Estimates for ideal, clean interfaces

cubic ThRh$_{3}$(100)/cubic Cr(100) stack
functional: ML-r2SCAN+rVV10
work of separation (WoS): 6.31 J/m^2

cubic SrHg(110)/tetragonal BaTiO$_{3}$(100) stack
functional: ML-r2SCAN+rVV10
remark: this method failed a lab check: work of separation
work of separation (WoS): 1.89 J/m^2

hexagonal PtSn(10$\bar{1}$1)/tetragonal SrHCl(001) stack
functional: ML-r2SCAN+rVV10
remark: this method failed a lab check: work of separation
work of separation (WoS): 0.48 J/m^2

tetragonal Nb$_{3}$B$_{2}$(100)/orthorhombic CaTi$_{2}$O$_{4}$(010) stack
functional: ML-r2SCAN+rVV10
work of separation (WoS): 3.16 J/m^2

Pm-3m CsPbBr3(100) on R3m GeTe(11-20)
functional: ML-r2SCAN+rVV10
work of separation (WoS): 0.36 J/m^2

Fm-3m Co2MnSi(211) on R-3m MgAl2Se4(0001)
functional: ML-r2SCAN+rVV10
remark: this method failed a lab check: work of separation
work of separation (WoS): 0.57 J/m^2

tetragonal TaRu(111)/cubic Fe(110) stack
functional: ML-r2SCAN+rVV10
work of separation (WoS): 4.34 J/m^2

cubic LiF(100)/orthorhombic In$_{4}$Se$_{3}$(100) stack
functional: ML-r2SCAN+rVV10
work of separation (WoS): 0.33 J/m^2